All results below come from a machine-learned surrogate that estimates what the named method would give; none is a calculation or measurement. Some random noise has been added.

For a system consisting of the N interstitial at the TaV2/Si (110) interface (remark: an idealized interface), the estimated DFT (r2SCAN) segregation energy (minimum dopant energy over interface sites minus its energy within the semiconductor) is -1.66 eV.
Applied to Au on Si (111) with an extra Ru atom between lattice sites at the interface (remark: an idealized interface), estimated DFT (r2SCAN) gives the segregation energy (minimum dopant energy over interface sites minus its energy within the semiconductor) as -1.3 eV.
The dopant segregation energy (positive if the dopant prefers the semiconductor interior to every interface site) for one Sb atom in place of a host Ge atom placed at the Sr-on-Ge (111) interface (remark: an idealized interface), according to estimated DFT (r2SCAN), is -1.17 eV.
Evaluating the minimum segregation energy (interface minus semiconductor interior, at the most favourable site) for one As atom in place of a host Si atom at the buried interface of Mg-covered Si (110) (remark: an idealized interface) with estimated DFT (r2SCAN) gives about -1.22 eV.
Applied to the N_Si substitutional defect at the Sb (arsenic type)/SiGe (001) interface (remark: an idealized interface), estimated DFT (r2SCAN) gives the interfacial segregation energy (energy at the preferred interface site, taking the semiconductor interior as zero) as about -1.92 eV.
In the case of a single vanadium interstitial at the plane of contact between ZrSi2 (C49) and Ge (111) (remark: an idealized interface), the interface segregation energy from estimated DFT (r2SCAN) is -2.5 eV.
